Properties predicted by machine learning for materials that may not exist.

ML-r2SCAN+rVV10 run on amorphous Ca35N61H4 at 2.609 g/cm³ (remark: a learned potential made the glass; the potential biases the coordination) finished: average number of nearest neighbors per atom = 5.5